Machine-learning estimates, not calculations

Crystal	Method	Work of separation W_sep [J/m²]
BiOI (001)/Cu2CdGeTe4 (001)	ML-estimated r²SCAN+rVV10	0.21
BaSi2O5 (100)/SrMg2As2 (0001)	ML-estimated r²SCAN+rVV10	0.66